Q: What does ML-r²SCAN give for neutral Vac_O in CaTa3O6 (Immm, No. 71) (O-rich)?
A: The formation enthalpy is 5.87 eV.

Task: estimate the ML-r2SCAN+U result for neutral Vac_Nd in BaNd2Mn2O7 (I4/mmm, No. 139) (Nd-rich).
Answer: formation enthalpy 7.29 eV

Q: What does ML-r2SCAN+rVV10 give for a neutral Ag vacancy in AgB3Se5 (P1) (Ag-rich)?
A: The formation enthalpy is 0.53 eV.

Task: estimate the ML-r²SCAN result for a neutral Ge vacancy in Y2V3Ge5 (Ibam) (Ge-rich).
Answer: formation enthalpy 1.58 eV

Task: estimate the ML-r²SCAN result for neutral Vac_In in NiIn10S10 (Pbam, No. 55) (In-rich).
Answer: formation enthalpy 0.67 eV

Task: estimate the ML-r2SCAN+rVV10 result for a neutral Se vacancy in YZn2InSe5 (R3) (Se-rich).
Answer: formation enthalpy 2.41 eV

Q: What does ML-r²SCAN give for neutral Vac_Zn in Mg2CdZnS4 (I-42m, No. 121) (Zn-rich)?
A: The formation enthalpy is 4.98 eV.

Task: estimate the ML-r²SCAN result for a neutral La vacancy in LaRuSb2 (P4/nmm) (La-rich).
Answer: formation enthalpy 4.40 eV

Task: estimate the ML-r²SCAN result for neutral Vac_O in Cu2IrO6 (Pc, No. 7) (O-rich).
Answer: formation enthalpy 0.58 eV

Q: What does ML-r²SCAN give for a neutral Ga vacancy in Pb3Ga3Ge2SbO14 (P321) (Ga-rich)?
A: The formation enthalpy is 8.27 eV.

Task: estimate the ML-r²SCAN result for neutral Vac_N in Ba3WN4 (Pmn21, No. 31) (N-rich).
Answer: formation enthalpy 2.90 eV

Q: What does ML-r2SCAN+rVV10 give for a neutral Te vacancy in NaBaCa2GaSbAsTe2 (P21/c) (Te-rich)?
A: The formation enthalpy is 4.47 eV.

Q: What does ML-r²SCAN give for a neutral N vacancy in Sr2NH (R-3m) (N-rich)?
A: The formation enthalpy is 2.77 eV.

Q: What does ML-r²SCAN give for neutral Vac_Zr in Zr3GeO (Cmcm, No. 63) (Zr-rich)?
A: The formation enthalpy is 2.39 eV.

Task: estimate the ML-r²SCAN result for neutral Vac_Te in Zr3MgTe2 (Fddd, No. 70) (Te-rich).
Answer: formation enthalpy 3.87 eV

Task: estimate the ML-r2SCAN+rVV10 result for neutral Vac_Te in Ba2TiTe4 (P21/m, No. 11) (Te-rich).
Answer: formation enthalpy 3.03 eV